Neural-network predictions for possibly hypothetical materials.

Calculations on BaZrO3/Sr0.5Ba0.5TiO3 (substrate: SrTiO3(001)) with an ML model of a dielectric-dependent hybrid + spin-orbit coupling (remark: this method failed a lab check) yield a valence band offset ΔEv (positive if lower in Ba0.5Sr0.5TiO3) of -0.61 eV.

With an ML model of a dielectric-dependent hybrid + spin-orbit coupling, we obtain for KNbO3/SrSn0.75Hf0.25O3 (substrate: Ba0.5Sr0.5TiO3(001)) (remark: this method failed a lab check) a valence band offset ΔEv (positive if lower in SrHf0.25Sn0.75O3) of 0.64 eV.

With an ML model of a dielectric-dependent hybrid + spin-orbit coupling, we obtain for PbTiO3/LaSc0.75Al0.25O3 (substrate: KTaO3(001)) (remark: this method failed a lab check) a valence band offset ΔEv (positive if lower in LaAl0.25Sc0.75O3) of 1.07 eV.

With an ML model of a dielectric-dependent hybrid + spin-orbit coupling, we obtain for β-Al0.5In0.25Ga1.25O3/β-Ga1.5Al0.5O3 (substrate: β-AlGaO3(001)) (remark: this method failed a lab check) a valence band offset ΔEv (positive if lower in β-Al0.5Ga1.5O3) of 0.11 eV.

With an ML model of a dielectric-dependent hybrid + spin-orbit coupling, we obtain for β-Ga1.5Al0.5O3/β-Al0.25In0.25Ga1.5O3 (substrate: β-In0.25Ga1.75O3(010)) (remark: this method failed a lab check) a valence band offset ΔEv (positive if lower in β-Al0.25In0.25Ga1.5O3) of 0.07 eV.

Calculations on β-Sc2O3/β-Al0.75In0.5Ga0.75O3 on β-Al0.25Ga1.75O3(−201) with an ML model of a dielectric-dependent hybrid + spin-orbit coupling (remark: this method failed a lab check) yield a valence band offset ΔEv (positive if lower in β-Al0.75In0.5Ga0.75O3) of -0.22 eV.

Calculations on β-Al1.25In0.25Ga0.5O3/β-Ga1.75Al0.25O3 (substrate: β-In0.25Ga1.75O3(010)) with an ML model of a dielectric-dependent hybrid + spin-orbit coupling (remark: this method failed a lab check) yield a valence band offset ΔEv (positive if lower in β-Al0.25Ga1.75O3) of -0.19 eV.

With an ML model of a dielectric-dependent hybrid + spin-orbit coupling, we obtain for LaLu0.75In0.25O3/PbSnO3 (substrate: CaZrO3(001)) (remark: this method failed a lab check) a valence band offset ΔEv (positive if lower in PbSnO3) of -0.08 eV.

Calculations on NaSbO3/Ba0.5Sr0.5Zr0.5Ge0.5O3 on Sr0.5Pb0.5TiO3(001) with an ML model of a dielectric-dependent hybrid + spin-orbit coupling (remark: this method failed a lab check) yield a valence band offset ΔEv (positive if lower in Ba0.5Sr0.5Zr0.5Ge0.5O3) of -0.50 eV.

With an ML model of a dielectric-dependent hybrid + spin-orbit coupling, we obtain for PbHfO3/BaTi0.5Zr0.5O3 (substrate: La0.5Bi0.5In0.5Y0.5O3(001)) (remark: this method failed a lab check) a valence band offset ΔEv (positive if lower in BaZr0.5Ti0.5O3) of 0.74 eV.

With an ML model of a dielectric-dependent hybrid + spin-orbit coupling, we obtain for β-Ga0.75Al1.25O3/β-Al1.25In0.25Ga0.5O3 (substrate: β-Al0.25Ga1.75O3(010)) (remark: this method failed a lab check) a valence band offset ΔEv (positive if lower in β-Al1.25In0.25Ga0.5O3) of 0.08 eV.

With an ML model of a dielectric-dependent hybrid + spin-orbit coupling, we obtain for β-AlGaO3/β-Ga2O3 (substrate: β-Al1.5Ga0.5O3(−201)) (remark: this method failed a lab check) a valence band offset ΔEv (positive if lower in β-Ga2O3) of -0.22 eV.